These calculated values have been blurred a little, so none is exact.

When an orthorhombic SrBi$_2$Ta$_2$O$_9$ (100)/orthorhombic Bi$_2$TeO$_6$ (010) heterostructure is treated with approximate r2SCAN+rVV10 with HSE06 band edges, the valence offset (film less substrate) is -0.39 eV.
Approximate r2SCAN | migration of the Pt interstitial in zinc blende gallium antimonide (F-43m, charge state 0) | migration barrier (in all three dimensions) | 0.58 eV
Method: approximate r2SCAN; property: segregation energy per defect; structure: a Σ7(123) grain boundary in Cu with C in hole 1 and C in hole 2; value: about -0.9 eV.
We report the approximate r2SCAN+rVV10 work of separation for a film of cubic LaSb (100) on D022 NbGa$_3$ (101) as 1.4 J/m².
Q: What is the approximate r2SCAN upper bound on the migration barrier (in all three dimensions) for migration of the Pd interstitial in α-quartz silica (P3$_2$21, charge state +1, unpaired electrons: 1)? A: about 0.78 eV.
If you need the conduction offset (film less substrate) for a monoclinic PbTi$_3$O$_7$ (001)/trigonal HfS$_2$ (0001) heterostructure, approximate r2SCAN+rVV10 with HSE06 band edges gives 1.90 eV.
Method: approximate HSE06; property: binding energy (positive if they attract) (between neutral defects); structure: La on the Al site complexed with C on the O site in alpha-alumina; value: 0.9 eV.
In the approximate HSE06 description of Ga on Zr's site next to N on O's site in monoclinic ZrO2 (P21/c) (remark: Ga_Zr–N_O(+6) may not be converged), the metastable transition level below conduction band (+6/+5) is about 3.9 eV.
Approximate r2SCAN | Sn on Ge's site next to interstitial H in diamond-cubic Ge (Fd-3m) | binding energy (positive if they attract) (Sn_Ge(0) + H_i(+1) → Sn_Ge–H_i(+1)) | about -0.10 eV
For migration of the Pd$_\text{Mo}$–V$_\text{Mo}$ pair in bcc molybdenum (Im-3m), the approximate r2SCAN solute-vacancy binding energy (positive if they attract) is about 0.5 eV.
The approximate HSE06 prediction for the binding energy (positive if they attract) (between neutral defects) of Sc on the Ga site complexed with C on the N site in hexagonal gallium nitride is about 0.3 eV.
For reference, the approximate HSE06 + spin-orbit coupling segregation energy from the bulk for phosphorus replacing silicon at site 4 (surrounded by 1 Ni and 4 Si) in atomic plane 2 of sample 2 of an amorphous Ni$_{0.50}$Si$_{0.50}$ contact on silicon is -0.7 eV.
For the transition level above valence band (0/-1) for B on the Si site in 3C-silicon carbide (F-43m), the approximate HSE06 value is about -0.42 eV.
If approximate r2SCAN+rVV10 with HSE06 band edges is used for an orthorhombic SrSi$_6$N$_8$ (100)/TiO$_2$ (100) (P4$_2$/mnm) heterostructure, the resulting valence offset (film less substrate) is about 0.65 eV.
For the crystalline MoAlN$_2$/a-Al$_2$O$_3$ interface, with 7 O/nm² at the interface (remark: a learned potential made the glass), the unrelaxed work of separation at the approximate r2SCAN level of theory is 3.49 J/m².
Question: For S in place of Ge or Si at the interface of Si0.75Ge0.25 on Si(001) (1.69×10¹⁴ per cm²) (remark: the alloy is an ordered stand-in), what is the segregation energy (from the interior of Si) in approximate r2SCAN? Answer: about -0.11 eV.
We consider As replacing Ge at site 5 of an amorphous Ti$_{0.33}$(Si,Ge)0.67 film in contact with Si$_{0.5}$Ge$_{0.5}$ (sample 2, coordination: 5 Ti, 1 Ge, 1 Si), for which the approximate r2SCAN (VASP, relaxed) shift of the electron barrier is 0.07 eV.
